Output of a DFT surrogate for possibly hypothetical materials (not simulated directly):

compound & symmetry & functional & result \\
\hline
AlZrPdIr & Pmmm & ML-DFT-r2SCAN & CIELAB lightness L* 74.1 \\
monoclinic Mg₂Cu₃GeH₄O₈ & Pc, monoclinic & ML-r²SCAN+U & saturation magnetic polarisation J_s 0.009 T \\
hexagonal Na₁₀In₂GeBr₂₀Cl₂ & P6₃/mmc, hexagonal & ML-r²SCAN shifted to the HSE06 gap + SOC & refractive index n_c at 589 nm 1.85 \\
orthorhombic TaCoP₂ & Pnma, orthorhombic & ML-DFT-r2SCAN & degree of spin polarisation at the Fermi energy 2 % \\